Rb2PbSe2O6 (space group R-3m)
functional: ML-DFT (r2SCAN)
bulk modulus: 41.2 GPa

Au(001)/La-terminated La2SiO5(010) interface
functional: ML-r²SCAN+rVV10 with HSE06 band edges
electron barrier: 3.25 eV

monolayer TiS3 on Bi(0001)
functional: ML-r²SCAN+rVV10
unrelaxed work of separation: 0.35 J/m²

ScCuCaTe3 (space group P2_1)
functional: ML-r²SCAN+rVV10
mean lattice thermal conductivity with one isotope of each element at 300 K by the Boltzmann equation in r2SCAN: 1.34 W/(m K)

AgAs5S13 (space group P-1)
functional: ML-DFT (r2SCAN)
remark: without LO-TO splitting
highest zone-center phonon frequency: 462 cm-1

monoclinic XeF4(100)/orthorhombic CaB2O4(101) heterostructure
functional: ML-r²SCAN+rVV10 with HSE06 band edges
valence offset (film less substrate): -1.29 eV

In4Sb3As (space group I-42m), (103) surface plane, from the bulk band edges
functional: ML-r²SCAN+rVV10
ionization energy: 4.76 eV

In2Fe4O9 (space group P-3c1)
functional: ML-r²SCAN, quasi-harmonic to first order
mean linear thermal expansion at 300 K by r2SCAN: 7.5 10⁻⁶/K